Calculated results with some random noise added

Compound & Symmetry & Case & Method & Remark & Result \\
\hline
monoclinic HfO2 & P21/c & titanium on the hafnium site next to a vacancy on the oxygen site & approximate HSE06 & - & depth of the +2/+1 level below the CBM 2.25 eV \\
rock-salt MgO & - & Al_Mg-Li_Mg complex & approximate HSE06 & - & transition level below conduction band (+1/0) 6.76 eV \\
theta-Al2O3 & - & O vacancy & approximate HSE06 & - & E_C − ε(0/-1) 0.22 eV \\
cubic Y2O3 & Ia-3 & nearest-neighbor pair of zirconium on the yttrium site and substitutional calcium on the yttrium sublattice & approximate HSE06 & - & depth of the 0/-1 level below the CBM 0.16 eV \\
wurtzite AlN & P63mc & complex of a single Zr atom replacing Al and Ga substituting for Al at nearest-neighbour separation & approximate HSE06 & - & 0/-1 transition level relative to the CBM (downward) 0.13 eV \\
2H-WSe2 & P63/mmc & P substituting for Se & approximate HSE06 & - & 0/-1 transition level relative to the CBM (downward) 1.3 eV \\
zinc-blende ZnS & - & Al occupying one Zn site directly beside Al on the Zn sublattice & approximate HSE06 & - & +2/0 thermodynamic level below the CBM 0.22 eV \\
zinc-blende AlAs & F-43m & oxygen replacing an arsenic atom & approximate HSE06 & - & transition level below conduction band (+1/0) 0.73 eV \\
h-BN & P63/mmc & nearest-neighbor pair of Mg in place of one B atom and B substituting for N & approximate HSE06 & - & energy of the +1/0 transition below the conduction band bottom 2.79 eV \\
C & Fd-3m & one S atom in place of a host C atom adjacent to Mg at a site normally held by C & approximate HSE06 & - & transition level below conduction band (+2/+1) 5.34 eV \\
InGaZnO4 & P2/m & single In vacancy and a single Mg atom replacing Zn on neighbouring sites, an ordered alloy & approximate HSE06 & the host may rearrange around Mg_Zn–v_In(0); Mg_Zn–v_In(-2) can rearrange into a lower defect; Mg_Zn–v_In can rearrange into a lower defect & depth of the 0/-2 level below the CBM 2.35 eV \\
4H-SiC & - & B_Si-V_Si complex & approximate HSE06 & B_Si–v_Si(+1) can rearrange into a lower defect; B_Si–v_Si(0) can rearrange into a lower defect; B_Si–v_Si can rearrange into a lower defect; at or just beyond a band edge in HSE06 & E_C − ε(+1/0) 3.49 eV \\